Properties predicted by machine learning

ML-r2SCAN+rVV10 with HSE06 band edges run on 1T'-MoTe2(001) deposited on GaP(110), fit 2 (remark: this method failed a lab check) finished: φ_Bn = 1.26 eV